Estimates, from a fitted model

Columns: ML-estimated Young's modulus [GPa]; ML-estimated thermal conductivity [W/(m K)]; ML-estimated incompressibility [GPa]; ML-estimated volume per atom [Å³/atom]
TmAl$_3$C$_3$ (P6$_3$/mmc) 299 9.6 162 12.3
Si$_3$InCN (P6$_3$/mmc) 206 11.7 129 14.3
Mn$_2$OsB$_2$ 337 15.9 261 9.7
WCoSi2 306 17.1 226 12.6
Nb$_{2.32}$Cr$_{0.68}$ 117 31.2 187 16.7
Ta$_6$Ir$_7$ 302 17.9 296 15.7
TaTi3Cr6Pd5 181 11.6 187 14.5
La$_{0.2}$Ho$_{2.8}$NbO$_7$ (C222$_1$) 194 0.96 137 13.3